Values estimated by a neural network for possibly hypothetical materials (not calculations).

When Fe5Sc6Ge [Immm, No. 71] is calculated with ML-DFT-r2SCAN, the absorption cross section per particle volume (C_abs/V) for a small sphere immersed in water, 400 to 700 nm is 17.1 μm²/μm³.
We ran ML-DFT-r2SCAN on AlAgTi [P2_1/m, No. 11] and found that its absorption cross section per particle volume (C_abs/V) for a small sphere immersed in water, 400 to 700 nm is 14.7 μm²/μm³.
We ran ML-DFT-r2SCAN on Ag2Sr3Pt6 [C2/m] and found that its absorption cross section per particle volume (C_abs/V) for a small sphere immersed in water, 400 to 700 nm is 17.0 μm²/μm³.
When SrPt6Si [R-3m] is calculated with ML-DFT-r2SCAN, the absorption cross section per particle volume (C_abs/V) for a small sphere immersed in water, 400 to 700 nm is 15.5 μm²/μm³.
When TaMoTi2 [P4/mmm, No. 123] is calculated with ML-DFT-r2SCAN, the absorption cross section per particle volume (C_abs/V) for a small sphere immersed in water, 400 to 700 nm is 13.5 μm²/μm³.
We ran ML-DFT-r2SCAN on InRhCoZr [F-43m, No. 216] and found that its absorption cross section per particle volume (C_abs/V) for a small sphere immersed in water, 400 to 700 nm is 10.2 μm²/μm³.
We ran ML-DFT-r2SCAN on Sr5Al3B6IrOs3 [C2, No. 5] and found that its absorption cross section per particle volume (C_abs/V) for a small sphere immersed in water, 400 to 700 nm is 16.3 μm²/μm³.
We ran ML-r²SCAN+rVV10 on Ca6Ag2Zn [Fmmm] and found that its absorption cross section per particle volume (C_abs/V) for a small sphere immersed in water, 400 to 700 nm is 60.9 μm²/μm³.
We ran ML-DFT-r2SCAN on Eu2Ga [Pnma] and found that its absorption cross section per particle volume (C_abs/V) for a small sphere immersed in water, 400 to 700 nm is 21.4 μm²/μm³.
We ran ML-DFT-r2SCAN on PdV6As2 [P-62m, No. 189] and found that its absorption cross section per particle volume (C_abs/V) for a small sphere immersed in water, 400 to 700 nm is 11.6 μm²/μm³.
When Hf2W3Tc2Zn [P4/mmm] is calculated with ML-DFT-r2SCAN, the absorption cross section per particle volume (C_abs/V) for a small sphere immersed in water, 400 to 700 nm is 9.4 μm²/μm³.
When CrAlGa [Fdd2] is calculated with ML-DFT-r2SCAN, the absorption cross section per particle volume (C_abs/V) for a small sphere immersed in water, 400 to 700 nm is 10.4 μm²/μm³.